Estimated by a model fitted to DFT

compound  symmetry  case  theory  remark  result
o-HfO$_{2}$  Pca2$_{1}$  ($\mathrm{P_{Hf}}$–$\mathrm{Sc_{Hf}}$) defect complex  ML-HSE06  shallow levels aren't counted  (-2/-4) thermodynamic transition level below the conduction band edge 0.85 eV
HfZrO4  Pc  B on Zr's site next to Ta on Hf's site, an ordered alloy  ML-estimated HSE06  shallow levels aren't counted  (+2/+1) thermodynamic transition level above the valence band edge 0.63 eV
rutile SnO$_{2}$  -  ($\mathrm{S_{O}}$–$\mathrm{Zn_{Sn}}$) defect complex  surrogate HSE06  shallow levels aren't counted  (0/-2) thermodynamic transition level below the conduction band edge 0.58 eV
ZnGaInO$_{4}$  P2/m  ($\mathrm{P_{Ga}}$–$\mathrm{Zn_{In}}$) defect complex, ordered alloy  surrogate HSE06  -  E$_{b}$ (neutral pair from neutral constituents, positive means attraction) 2.92 eV
4H-SiC  P63mc  Mo on C's site next to interstitial Na  estimated HSE06  shallow levels aren't counted  (+3/+2) thermodynamic transition level above the valence band edge 1 eV
zircon-type ZrSiO$_{4}$  I4$_{1}$/amd  As interstitial migration, q=-1  ML-predicted HSE06  -  migration barrier 0.58 eV
wurtzite GaN  P63mc  Sn on Ga's site next to Y on Ga's site  ML-estimated HSE06  -  E$_{b}$ (Fermi energy at mid-gap, positive means attraction) -0.03 eV
rocksalt TaC  Fm$\bar{3}$m  vacancy-mediated Ni diffusion on the Ta sublattice  ML-estimated r²SCAN  -  migration barrier 4.04 eV
wurtzite AlN  P6$_{3}$mc  ($\mathrm{C_{Al}}$–$\mathrm{S_{N}}$) defect complex  estimated HSE06  -  E$_{b}$ (($\mathrm{C_{Al}}$–$\mathrm{S_{N}}$) (q = +1) from $\mathrm{C_{Al}}$ (q = 0) + $\mathrm{S_{N}}$ (q = +1), positive means attraction) 1.63 eV
rhombohedral AlLaO$_{3}$  R$\bar{3}$c  Mo interstitial migration, q=+1  ML-predicted r²SCAN  -  migration barrier 1.65 eV
α-quartz SiO$_{2}$  P3$_{2}$21  ($\mathrm{Zr_{Si}}$–$\mathrm{Cr_{i}}$) defect complex  ML-estimated HSE06  -  E$_{b}$ (($\mathrm{Zr_{Si}}$–$\mathrm{Cr_{i}}$) (q = +2) from $\mathrm{Zr_{Si}}$ (q = 0) + $\mathrm{Cr_{i}}$ (q = +2), positive means attraction) 0.41 eV
cubic diamond (C)  -  ($\mathrm{Ga_{C}}$–$\mathrm{N_{i}}$) defect complex  ML-predicted HSE06  -  E$_{b}$ (neutral pair from neutral constituents, positive means attraction) 2.78 eV
diamond cubic Si  Fd-3m  interstitial F next to interstitial vanadium (V, which isn't a vacancy)  ML-estimated HSE06  -  E$_{b}$ (neutral pair from neutral constituents, positive means attraction) 1.82 eV
alpha-Al2O3  R-3c  In on Al's site next to Zr on Al's site  ML-HSE06  shallow levels aren't counted  (-1/-2) thermodynamic transition level above the valence band edge 7.73 eV
monoclinic ZrO$_{2}$  P2$_{1}$/c  ($\mathrm{Al_{Zr}}$–$\mathrm{N_{i}}$) defect complex  surrogate HSE06  -  E$_{b}$ (($\mathrm{Al_{Zr}}$–$\mathrm{N_{i}}$) (q = +2) from $\mathrm{Al_{Zr}}$ (q = -1) + $\mathrm{N_{i}}$ (q = +3), positive means attraction) 2.54 eV
Cu2O  Pn-3m  Ag on Cu's site next to interstitial Ni  ML-predicted HSE06  shallow levels aren't counted  (+2/+1) thermodynamic transition level above the valence band edge 0.01 eV
TiO2  P42/mnm  Ta migration by the interstitial mechanism, rutile, charge +5  ML-r²SCAN  -  migration barrier 1.41 eV
2H-MoS2  P63/mmc  N on S's site next to interstitial Mn  ML-estimated HSE06  shallow levels aren't counted  (+1/0) thermodynamic transition level above the valence band edge 1.26 eV
zincblende GaAs  F$\bar{4}$3m  Li in an interstitial position complexed with vanadium in an interstitial position  ML-HSE06  -  E$_{b}$ (($\mathrm{Li_{i}}$–$\mathrm{vanadium_{i}}$) (q = +3) from $\mathrm{Li_{i}}$ (q = +1) + $\mathrm{vanadium_{i}}$ (q = +2), positive means attraction) -0.45 eV
cubic Y$_{2}$O$_{3}$  Ia$\bar{3}$  ($\mathrm{Li_{Y}}$–$\mathrm{Zn_{Y}}$) defect complex  estimated HSE06  shallow levels aren't counted  (-1/-2) thermodynamic transition level below the conduction band edge 3.87 eV
zincblende GaP  F$\bar{4}$3m  Au interstitial migration, q=+1  ML-estimated r²SCAN  -  migration barrier 0.53 eV
Si$_{2}$N$_{2}$O  Cmc2$_{1}$  ($\mathrm{Al_{Si}}$–$\mathrm{Sr_{Si}}$) defect complex  estimated HSE06  shallow levels aren't counted  (0/-1) thermodynamic transition level above the valence band edge 1.39 eV
β-Ga$_{2}$O$_{3}$  -  ($\mathrm{Cu_{Ga}}$–$\mathrm{Mn_{Ga}}$) defect complex  estimated HSE06  shallow levels aren't counted  (0/-1) thermodynamic transition level above the valence band edge 2.07 eV
diamond-cubic Ge  Fd-3m  interstitial Mn next to interstitial Mn  ML-estimated HSE06  -  E$_{b}$ (($\mathrm{Mn_{i}}$–$\mathrm{Mn_{i}}$) (q = +2) from $\mathrm{Mn_{i}}$ (q = +1) + $\mathrm{Mn_{i}}$ (q = +1), positive means attraction) 0.79 eV
zincblende ZnTe  F$\bar{4}$3m  H interstitial migration, q=-1  ML-estimated r²SCAN  -  migration barrier 0.86 eV
wurtzite ZnO  P63mc  C on Zn's site next to P on O's site  ML-predicted HSE06  -  E$_{b}$ (Fermi energy at the conduction band edge, positive means attraction) 2.38 eV
GeO2  P42/mnm  Ga migration by the interstitial mechanism, rutile, charge +3  ML-estimated HSE06  -  migration barrier 0.31 eV
zinc-blende ZnSe  F-43m  Ga on Zn's site next to interstitial N  estimated HSE06  -  E$_{b}$ (($\mathrm{Ga_{Zn}}$–$\mathrm{N_{i}}$) (q = 0) from $\mathrm{Ga_{Zn}}$ (q = +1) + $\mathrm{N_{i}}$ (q = -1), positive means attraction) 0.82 eV
MgO  Fm$\bar{3}$m  ($\mathrm{Hf_{Mg}}$–$\mathrm{Sn_{Mg}}$) defect complex  ML-HSE06  -  E$_{b}$ (neutral pair from neutral constituents, positive means attraction) 0.82 eV
zincblende ZnS  F$\bar{4}$3m  Pt interstitial migration, q=+2  estimated r²SCAN  -  migration barrier 0.97 eV
A-La$_{2}$O$_{3}$  -  ($\mathrm{Mo_{La}}$–$\mathrm{Zr_{La}}$) defect complex  ML-HSE06  -  E$_{b}$ (($\mathrm{Mo_{La}}$–$\mathrm{Zr_{La}}$) (q = +2) from $\mathrm{Mo_{La}}$ (q = +1) + $\mathrm{Zr_{La}}$ (q = +1), positive means attraction) 0.23 eV
ZB InP  -  ($\mathrm{C_{In}}$–$\mathrm{P_{In}}$) defect complex  surrogate HSE06  -  E$_{b}$ (neutral pair from neutral constituents, positive means attraction) 0.96 eV